Surrogate-model predictions

At the ML-predicted HSE06 level, the Ge_Hf-V_Si pair in hafnon, HfSiO4 (remark: shallow levels aren't counted) shows a E(0/-1) − E_VBM of 2.26 eV.
According to ML-HSE06, Ca_Zr–V_Zr pair, q = -6 in tetragonal ZrO2 has a migration barrier of 2.87 eV.
According to ML-estimated HSE06, a complex of La replacing an Al atom and interstitial Fe in sapphire (Al2O3) (remark: shallow levels aren't counted) has a +2/+1 level, VBM-referenced of 3.26 eV.
According to ML-HSE06, the Te_Si-Co_i pair in diamond cubic Si (Fd-3m) has a binding energy for E_F pinned at the conduction band's bottom of 0.45 eV.
At the estimated HSE06 level, the Ti_Ga substitutional defect paired with a single Cl atom replacing N at nearest-neighbour distance in wurtzite GaN shows a fixed-charge binding energy for Cl_N(+2) + Ti_Ga(+1) → Cl_N–Ti_Ga(+3) of -0.95 eV.
According to estimated r2SCAN, the I_O-V_O pair [+1] in MgO (Fm-3m) (rock-salt) has a kinetic barrier to long-range diffusion of 4.69 eV.
According to surrogate HSE06, one Lu atom in place of a host Al atom with Si occupying one Al site as its nearest neighbour in wurtzite AlN (P63mc) has a complex binding energy for total charge -1 of 0.71 eV.
At the ML-predicted HSE level, an interstitial vanadium atom neighboring Si-site Ge in 4H-SiC (P6$_{3}$mc, hexagonal) shows a complex binding energy (positive means attraction) for $\mathrm{Ge_{Si}}^{×}$ + $\mathrm{vanadium_{i}}$′ -> ($\mathrm{Ge_{Si}}$-$\mathrm{vanadium_{i}}$)′ of 0 eV.
According to surrogate HSE06, F on As's site next to Sc on Ga's site in zinc-blende GaAs (F-43m) has a fixed-charge binding energy for F_As(+2) + Sc_Ga(0) → F_As–Sc_Ga(+2) of 0.68 eV.
At the ML-estimated HSE06 level, P at a site normally held by O and the H interstitial on neighbouring sites in crystalline InGaZnO4, with Ga and Zn ordered in rows shows a binding energy (positive if they attract) (P_O(+1) + H_i(+1) → P_O–H_i(+2)) of 0.03 eV.
According to estimated HSE06, a single O atom replacing C and an extra F atom between lattice sites side by side in cubic diamond (C) (remark: shallow levels aren't counted) has a E(-1/-2) − E_VBM of 5.24 eV.
At the surrogate HSE06 level, one Na atom in an interstitial position and a single N atom replacing Ge on neighbouring sites in germanium shows a binding energy at E_F = the conduction band's bottom of 0.91 eV.
At the ML-estimated r2SCAN level, the +1 state of interstitial Sb atoms in LaAlO3 (rhombohedral) shows a diffusion barrier of 1.07 eV.
According to ML-predicted HSE06, As migration by the interstitial mechanism in In2O3 (Ia-3) (bixbyite, charge +1) has a diffusion barrier of 1.13 eV.
At the estimated HSE06 level, C on Ga's site next to interstitial Fe in β-Ga2O3 shows a neutral binding energy of 1.1 eV.
At the estimated HSE06 level, substitutional Ag on the Si sublattice next to Ge substituting for Si in α-quartz SiO2 shows a charge-neutral pair binding energy of 0.28 eV.